According to ML-r2SCAN+rVV10, against HSE06's band edges, a Ni interstitial defect in orthorhombic Ag2GeSe2S (Cmc21, #36) has a min(ET − EV, EC − ET) for the deepest defect level of 0.314 eV.
According to ML-r2SCAN+U, tetragonal Cu2SiO4 (P4/nmm, #129) has a maximum atomic magnetic moment μ_max of 0.69 Bohr magnetons.
According to ML-DFT (r2SCAN), rhombohedral Ti2Y2NbC5 (R3m, #160) has an estimated SOC-corrected band gap of 0.00 eV.
According to ML-DFT (r2SCAN), Cs3K2Cd3SnSbP4 (Cm) has a cohesive energy Ec of 2.39 eV per atom.
According to ML-DFT (r2SCAN), monoclinic SbCo3P2 (C2/m, #12) has a μ0M of 0.028 T.
At the ML-r2SCAN+rVV10 level, monoclinic C18H4Nb2O4 (P21/c, #14) shows a cohesive energy Ec of 6.48 eV per atom.
According to ML-DFT (r2SCAN), triclinic CaNiGe (P-1, #2) has a R(550 nm) of 47.3 %.
At the ML-r2SCAN+U+rVV10 level, monoclinic Y2NiGeO6 (P21/c, #14) shows an estimated SOC-corrected band gap of 4.05 eV.
According to ML-r2SCAN+rVV10, monoclinic GeH12C2SO5 (P21/c, #14) has a pressure coefficient of the band gap dE_g/dP of 57 meV/GPa.
At the ML-DFT (r2SCAN) level, WRuIr6 (P4/mmm) shows an imaginary part of the interband dielectric function at 5 eV of 8.7.
According to ML-DFT (r2SCAN), tetragonal MoPd9Ni2 (P4/mmm, #123) has a volume-normalized absorption cross section of a small nanosphere in water (700–1350 nm) of 2.59 μm²/μm³.
According to ML-DFT (r2SCAN), orthorhombic PtAuAl (Pnma, #62) has a S-wave velocity VS of 1.65 km s⁻¹.